Predictions of a model fitted to DFT for possibly hypothetical materials (not calculations)

compound  method  remark  φBn [eV]
monolayer BiOCl on TiTe2  ML-r2SCAN+rVV10 with HSE06 band edges  this method failed a lab check  0.3
ML ZrNCl/In (101)  ML-r2SCAN+rVV10 with HSE06 band edges  this method failed a lab check  0.2
ML InSe/TiC (100)  ML-r2SCAN+rVV10 with HSE06 band edges  this method failed a lab check  0.5
ML MoSSe (Se side down)/VN (100)  ML-r2SCAN+rVV10 with HSE06 band edges  this method failed a lab check  0.4
monolayer SnSe2 on WSi2(110)  ML-r2SCAN+rVV10 with HSE06 band edges  this method failed a lab check  0.1
ML Bi₂Te₃/1T-TaSe₂  ML-r2SCAN+rVV10 with HSE06 band edges  this method failed a lab check  -0.1
ML MoSSe (S side down)/IrTe₂  ML-r2SCAN+rVV10 with HSE06 band edges  this method failed a lab check  0.6
monolayer antimonene on Ti(10-10)  ML-r2SCAN+rVV10 with HSE06 band edges  this method failed a lab check  1.2
monolayer TiS3 on Pd(111)  ML-r2SCAN+rVV10 with HSE06 band edges  this method failed a lab check  0.3
monolayer SnO on Ti3C2Cl2  ML-r2SCAN+rVV10 with HSE06 band edges  this method failed a lab check  2.5
monolayer BiOBr on Ca2N  ML-r2SCAN+rVV10 with HSE06 band edges  this method failed a lab check  -0.7
ML ZrS₃/TiC (100)  ML-r2SCAN+rVV10 with HSE06 band edges  this method failed a lab check  0.1
ML MoSe₂/Pt₃Sn (111)  ML-r2SCAN+rVV10 with HSE06 band edges  this method failed a lab check  0.8
ML GaS/ZrSiSe  ML-r2SCAN+rVV10 with HSE06 band edges  this method failed a lab check  1.4
ML MoS₂/VS₂  ML-r2SCAN+rVV10 with HSE06 band edges  this method failed a lab check  1.3
monolayer GaSe on Ag(100)  ML-r2SCAN+rVV10 with HSE06 band edges  this method failed a lab check  0.6
ML Bi₂Te₃/W (100)  ML-r2SCAN+rVV10 with HSE06 band edges  this method failed a lab check  -0.6
ML PbI₂/Cu (100)  ML-r2SCAN+rVV10 with HSE06 band edges  this method failed a lab check  -0.2
ML GaSe/PtTe  ML-r2SCAN+rVV10 with HSE06 band edges  this method failed a lab check  1.4
monolayer SnSe on PdBi2  ML-r2SCAN+rVV10 with HSE06 band edges  this method failed a lab check  0.6
ML HfS₂/Cu (100)  ML-r2SCAN+rVV10 with HSE06 band edges  this method failed a lab check  0.3
ML ZrS₂/Ni (110)  ML-r2SCAN+rVV10 with HSE06 band edges  this method failed a lab check  0.5
monolayer GeS on RhTe2  ML-r2SCAN+rVV10 with HSE06 band edges  this method failed a lab check  1.7
ML SnSe/RhTe₂  ML-r2SCAN+rVV10 with HSE06 band edges  this method failed a lab check  1.3